Estimates, from a fitted model

# ML-estimated volume per atom V₀ [Å³]; ML-estimated highest phonon frequency [cm⁻¹]; ML-estimated bulk modulus [GPa]
MnO8W2Yb | 12.2, 899, 133
AlF10H2P | 12.1, 1909, 13.8
BaCd2Au2 | 25, 133, 54
Ba2CuFeO6 | 13.3, 652, 94
LaO6SbSr2 | 14.9, 700, 127
CuGe17Ir5O16 | 15.6, 702, 84
CdO4Cl6 | 22, 836, 13.9
TiNi4.75Co0.25 | 11.5, 316, 202
O12P4Pd3Sr | 13.7, 1133, 48.2
CsEr2Li3Te5 | 31, 279, 26.1
Sr2Te2Cu2P2O13 | 13.3, 1106, 65
TaGaSi | 15.2, 411, 167
Bi18Sr21Zn4 | 35, 165, 35.7
FeNdPSe [P4/nmm] | 19.9, 342, 80
H5I7 | 31, 1774, 6.9
CsMn1.98Zn0.02P2 | 24, 360, 32.1
C4K2O8Sn | 14.1, 1627, 30.5
Zn2TeO3F2 | 12.7, 719, 72
TaS2Cl2 | 22, 510, 34.0
Mn2P2S8Sr [R-3] | 22, 589, 35.6
RbK2V2GdTe8 | 36, 313, 15.7
Li2H14C4Se4O9 | 11.0, 3280, 16.2
CMg23Tb6 | 24, 348, 45.9
C2F2O8S2Zr [P21/c] | 14.6, 1704, 19.1
Co2F14Li2Rb2Si | 13.4, 748, 33.8
LiH6N3O3Cl | 10.2, 3530, 16.6
B4Ba2In2O11 [P-1] | 12.7, 1353, 80
Cl6Cs2Mn | 29, 350, 11.2
C2H3O4S4 | 14.3, 2854, 11.4
Ce1.9Sm0.1O3 | 16.3, 480, 116
Rb5K3Pb18 | 37, 132, 19.7
Na2Fe2As2PbO10 [C2/m] | 12.9, 897, 88